# Predictions of a model fitted to DFT for real and hypothetical materials

crystal	space group	functional	zero point energy [meV/atom]
Cs3Sr2TaInSbO10	Pmn2_1	ML-r²SCAN	51.3